Machine-learning estimates, not calculations

According to surrogate DFT-HSE06, the complex formed by substitutional arsenic on the hafnium site and substitutional tungsten on the hafnium site in ferroelectric orthorhombic HfO2 has a complex binding energy (As_Hf³⁻ + W_Hf⁰ -> (As_Hf-W_Hf)³⁻, positive = bound) of 0.43 eV.
At the estimated DFT-HSE06 level, the complex formed by substitutional chlorine on the arsenic site and a vanadium interstitial defect in zinc-blende AlAs (F-43m, No. 216) shows a complex binding energy (neutral pair from neutral constituents, positive = bound) of 0.88 eV.